Every entry in this file is a machine-learned estimate of what the listed functional would return, not a calculated or measured result. Some random noise has been added.

Using surrogate HSE06, we find that the pair stabilization energy (energy saved by combining two neutral defects into a neutral complex) for one Te atom in place of a host As atom immediately neighbouring interstitial Ag in In0.5Ga0.5As, with In and Ga in alternate (001) planes (the real alloy is mostly random) is about 0.4 eV.
As for the In(101)/RuSi(110) (caesium chloride structure) interface with Mn at 0.45 monolayer coverage (remark: this method has passed no lab check, and failed one on pairs that react), the impurity-modified work of separation with surrogate r2SCAN+rVV10 comes out at 2.5 J/m2.
Turning to the defect in Si (Fd-3m) made by adding H at an interstitial site to the vacancy-dopant cluster GaV (remark: all defects neutral), the surrogate HSE06 incremental interstitial binding energy amounts to about 2.41 eV.
We consider a layer of Sn(100) on a substrate of PtSi(210) (MnP structure) with H at a coverage of 1.17 ML sandwiched between them (remark: this method has passed no lab check, and failed one on pairs that react), for which the surrogate r2SCAN+rVV10 work of separation after relaxation is 0.4 J/m2.
Within surrogate HSE06, the interstitial-to-cluster binding energy for an interstitial Ta atom attached to a cluster of two As substituted next to a vacancy in Ge (Fd-3m) (remark: all defects neutral) comes to about 3.0 eV.
At the surrogate HSE06 level, the defect binding energy (pair and separate parts all uncharged, positive means bound) for the first-neighbour pair formed by Sr occupying one Si site and Pt occupying one Si site in SiGe (F-43m) is 1.26 eV.
For a system consisting of substitutional B on the Si site adjacent to one N atom in place of a host Si atom in SiGe, ordered as zinc blende (the real alloy is random), the surrogate HSE06 binding energy (drop in energy from two distant neutral defects to one neutral pair) is about 0.77 eV.
For F occupying one S site immediately neighbouring the O adatom in monolayer WS2, the pair stabilization energy (energy saved by combining two neutral defects into a neutral complex) expected from surrogate HSE06 is about 2.20 eV.
Next is S occupying one Si site adjacent to the F_Si substitutional defect in silicon, where surrogate HSE06 puts the binding energy (separated minus paired, all defects neutral) at about 2.6 eV.
The surrogate HSE06 functional places the pair binding strength (energy by which the neutral pair lies below its separate neutral constituents) for a pair of adjacent defects in Al2O3 (C2/m) comprising interstitial B and Se at a site normally held by O at -1.2 eV.
For BaO-ended BaTiO3(001) (cubic perovskite structure) coated with Nb(110), with Cl at an areal density of 9.5 nm^-2 at the boundary (remark: not checked against measurements), we find the surrogate r2SCAN work of separation after relaxation to be about 0.4 J/m².
For reference, the surrogate r2SCAN+rVV10 relaxed separation work (lower of the values for leaving the impurity on the film or on the substrate) for Sb(0001) in contact with B-ended aluminium diboride-type ScB2(11-21) across an interface containing 12.4 B atoms per square nanometre (remark: this method has passed no lab check, and failed one on pairs that react) is 0.36 J/m².
The pair binding energy (energy of the isolated neutral defects minus that of the neutral pair) obtained with surrogate HSE06 for a complex of the O_Ge substitutional defect and Y on the Ge sublattice at nearest-neighbour separation in SiGe is 3.71 eV.
With the surrogate r2SCAN+rVV10 functional, the relaxed work of separation for a layer of Sb(0001) on a substrate of LaOBr(001) (matlockite structure) with a sheet density of 7.3e14 O atoms per cm² sandwiched between them (remark: this method failed a lab check: a work of adhesion's change between two substrates) works out to 0.1 J/m².
With surrogate HSE06, the neutral-pair binding energy (positive when the pair is more stable than its separate neutral parts) for the nearest-neighbour configuration of the Sb-on-O substitution and the Co_Mg substitutional defect in rock-salt MgO is 5.31 eV.
